{"compound": "monolayer MoS2 on VSe2", "method": "ML-r2SCAN+rVV10 with HSE06 band edges", "remark": "this method failed a lab check", "electron injection barrier [eV]": 1.0}
{"compound": "ZrSe₂ monolayer on a Ni (111) electrode", "method": "ML-r2SCAN+rVV10 with HSE06 band edges", "remark": "this method failed a lab check", "electron injection barrier [eV]": 0.3}
{"compound": "SnO monolayer on an Au (100) electrode", "method": "ML-r2SCAN+rVV10 with HSE06 band edges", "remark": "this method failed a lab check", "electron injection barrier [eV]": 1.6}
{"compound": "monolayer BiOBr on IrTe2", "method": "ML-r2SCAN+rVV10 with HSE06 band edges", "remark": "this method failed a lab check", "electron injection barrier [eV]": 0.2}
{"compound": "PtTe₂ monolayer on a Pt (100) electrode", "method": "ML-r2SCAN+rVV10 with HSE06 band edges", "remark": "this method failed a lab check", "electron injection barrier [eV]": 1.0}
{"compound": "PdS₂ monolayer on a VSe₂ electrode", "method": "ML-r2SCAN+rVV10 with HSE06 band edges", "remark": "this method failed a lab check", "electron injection barrier [eV]": 1.2}
{"compound": "MoSe₂ monolayer on a Cu (100) electrode", "method": "ML-r2SCAN+rVV10 with HSE06 band edges", "remark": "this method failed a lab check", "electron injection barrier [eV]": 0.7}
{"compound": "phosphorene monolayer on a Mo (111) electrode", "method": "ML-r2SCAN+rVV10 with HSE06 band edges", "remark": "this method failed a lab check", "electron injection barrier [eV]": 0.8}
{"compound": "monolayer WSe2 on Au(111)", "method": "ML-r2SCAN+rVV10 with HSE06 band edges", "remark": "this method failed a lab check", "electron injection barrier [eV]": 0.9}
{"compound": "monolayer MoS2 on ZrC(100)", "method": "ML-r2SCAN+rVV10 with HSE06 band edges", "remark": "this method failed a lab check", "electron injection barrier [eV]": 0.2}
{"compound": "arsenene monolayer on a Hf (0001) electrode", "method": "ML-r2SCAN+rVV10 with HSE06 band edges", "remark": "this method failed a lab check", "electron injection barrier [eV]": 1.1}
{"compound": "Bi₂Se₃ monolayer on a PdBi₂ electrode", "method": "ML-r2SCAN+rVV10 with HSE06 band edges", "remark": "this method failed a lab check", "electron injection barrier [eV]": -0.8}
{"compound": "ZrS₂ monolayer on an Y (0001) electrode", "method": "ML-r2SCAN+rVV10 with HSE06 band edges", "remark": "this method failed a lab check", "electron injection barrier [eV]": 0.4}
{"compound": "HfSe₂ monolayer on a RuO₂ (110) electrode", "method": "ML-r2SCAN+rVV10 with HSE06 band edges", "remark": "this method failed a lab check", "electron injection barrier [eV]": 0.7}
{"compound": "PbI₂ monolayer on a NbSe₂ electrode", "method": "ML-r2SCAN+rVV10 with HSE06 band edges", "remark": "this method failed a lab check", "electron injection barrier [eV]": 1.5}
{"compound": "α-In₂Se₃ monolayer (octahedral In down) on an Ir (111) electrode", "method": "ML-r2SCAN+rVV10 with HSE06 band edges", "remark": "this method failed a lab check", "electron injection barrier [eV]": -0.3}
{"compound": "GaTe monolayer on a PdTe₂ electrode", "method": "ML-r2SCAN+rVV10 with HSE06 band edges", "remark": "this method failed a lab check", "electron injection barrier [eV]": 1.0}
{"compound": "monolayer h-BN on PtTe", "method": "ML-r2SCAN+rVV10 with HSE06 band edges", "remark": "this method failed a lab check", "electron injection barrier [eV]": 3.6}
{"compound": "monolayer WSi2N4 on 1T-TaS2", "method": "ML-r2SCAN+rVV10 with HSE06 band edges", "remark": "this method failed a lab check", "electron injection barrier [eV]": 2.2}
{"compound": "WSSe monolayer (S side down) on an IrO₂ (110) electrode", "method": "ML-r2SCAN+rVV10 with HSE06 band edges", "remark": "this method failed a lab check", "electron injection barrier [eV]": 1.4}
{"compound": "ZrS₃ monolayer on a Cu (111) electrode", "method": "ML-r2SCAN+rVV10 with HSE06 band edges", "remark": "this method failed a lab check", "electron injection barrier [eV]": 0.2}
{"compound": "InSe monolayer on an Ag (111) electrode", "method": "ML-r2SCAN+rVV10 with HSE06 band edges", "remark": "this method failed a lab check", "electron injection barrier [eV]": 0.1}
{"compound": "PtSe₂ monolayer on an IrTe₂ electrode", "method": "ML-r2SCAN+rVV10 with HSE06 band edges", "remark": "this method failed a lab check", "electron injection barrier [eV]": 0.8}
{"compound": "GaS monolayer on a Cr (100) electrode", "method": "ML-r2SCAN+rVV10 with HSE06 band edges", "remark": "this method failed a lab check", "electron injection barrier [eV]": 1.6}